Surrogate-model predictions

At the ML-r²SCAN+rVV10 level, rhombohedral RbLuS2(0001) on cubic NaCl(100) shows a work of separation W_sep of 0.1 J m-2. According to ML-r²SCAN+rVV10, P63/mmc Ru(0001) on I-42d CuGaTe2(110) (remark: this method failed a lab check: work of separation) has a work of separation W_sep of 2.2 J m-2. At the ML-r²SCAN+rVV10 level, P-3m1 MgAl2C2(0001) on P63/mmc MgMoN2(0001) shows a work of separation W_sep of 1.3 J m-2. According to ML-r²SCAN+rVV10, cubic YbHg(110) on tetragonal Ba2OTe(001) (remark: this method failed a lab check: work of separation) has a work of separation W_sep of 0.7 J m-2. At the ML-r²SCAN+rVV10 level, cubic GaAs(111)B on hexagonal PbI2(0001) [4H polytype] shows a work of separation W_sep of 0.2 J m-2. At the ML-r²SCAN+rVV10 level, Im-3m Fe(111) on P21/m TiS3(001) (remark: this method failed a lab check: work of separation) shows a work of separation W_sep of 2.2 J m-2. According to ML-r²SCAN+rVV10, fcc Cu(100) on rhombohedral RbPrSe2(10-14) (remark: this method failed a lab check: work of separation) has a work of separation W_sep of 1 J m-2. According to ML-r²SCAN+rVV10, Pm-3m Ni3Si(110) on P-62m SrAs(10-10) (remark: this method failed a lab check: work of separation) has a work of separation W_sep of 2.6 J m-2.